Surrogate-model predictions

Crystal & Method & Remark & Result \\
\hline
LaPt$_2$(100) deposited on tungsten diboride (0001) & ML-estimated r2SCAN+rVV10 & - & ideal work of separation (W$_{sep}$) 3.7 J m⁻² \\
indium(101) deposited on sodium phosphide (0001) & ML-estimated r2SCAN+rVV10 & this method failed a lab check: work of separation & ideal work of separation (W$_{sep}$) 0.9 J m⁻² \\
Ti$_3$Se$_4$(11$\bar{2}$0) deposited on Mo$_3$Ge(100) & ML-estimated r2SCAN+rVV10 & - & ideal work of separation (W$_{sep}$) 2 J m⁻² \\
tantalum borate (100) deposited on calcium tungstate (101) & ML-estimated r2SCAN+rVV10 & - & ideal work of separation (W$_{sep}$) 0.8 J m⁻² \\
YMg(110) deposited on Rb$_2$HgO$_2$(001) & ML-estimated r2SCAN+rVV10 & this method failed a lab check: work of separation & ideal work of separation (W$_{sep}$) 0.3 J m⁻² \\
BaMoO$_3$(110) deposited on α-W(111) & ML-estimated r2SCAN+rVV10 & - & ideal work of separation (W$_{sep}$) 2.3 J m⁻² \\
Ccce AuSn4(010) on R-3m LiRhO2(10-14) & ML-estimated r2SCAN+rVV10 & this method failed a lab check: work of separation & ideal work of separation (W$_{sep}$) 1.4 J m⁻² \\
Fm-3m Al(111) on P63mc BeO(11-20) & ML-estimated r2SCAN+rVV10 & this method failed a lab check: work of separation & ideal work of separation (W$_{sep}$) 0.4 J m⁻² \\
aluminum(111) deposited on barium zinc oxysulfide (010) & ML-estimated r2SCAN+rVV10 & this method failed a lab check: work of separation & ideal work of separation (W$_{sep}$) 0.5 J m⁻² \\
TmTl(100) deposited on zinc gallate (100) & ML-estimated r2SCAN+rVV10 & this method failed a lab check: work of separation & ideal work of separation (W$_{sep}$) 4.4 J m⁻² \\
zirconium(0001) on a zirconium nitride (001) substrate & ML-estimated r2SCAN+rVV10 & this method has passed no lab check, and failed one on pairs that react & separation work 3 J m⁻² \\
Pm-3m Ba3SnO(100) on Fm-3m Li2Te(111) & ML-estimated r2SCAN+rVV10 & this method failed a lab check: work of separation & ideal work of separation (W$_{sep}$) 0.9 J m⁻² \\